Calculated results with some random noise added

With approximate HSE06, we obtain for the C_O-Y_Al pair in corundum (Al2O3) (remark: C_O–Y_Al(+6) may not be converged; the host may rearrange around C_O–Y_Al(+6); C_O(+6) may not be converged) a binding energy of the +6 complex of 0.93 eV.
Calculations on the Pt_Si-H_i pair in silicon with approximate HSE06 yield a binding energy (positive if they attract) (Pt_Si(0) + H_i(+1) → Pt_Si–H_i(+1)) of 1.37 eV.
Calculations on a vacant C site beside substitutional N on the C sublattice in 3C-SiC with approximate HSE06 yield a reaction energy gain for N_C(+1) + v_C(+2) → N_C–v_C(+3) of -1.05 eV.
Calculations on a V_S vacancy next to a vacant W site in 2H-WS2 with approximate HSE06 yield a binding energy (attraction positive) for v_S(0) + v_W(0) → v_S–v_W(0) of 2.79 eV.